crystal	symmetry	theory	remark	result
amorphous La75Ba25 oxide	-	ML-r2SCAN+rVV10	a learned potential made the glass	density 5.90 g/cm³
YThAu2AlSn	P-4m2	ML-DFT-r2SCAN	-	predicted band gap 0.10 eV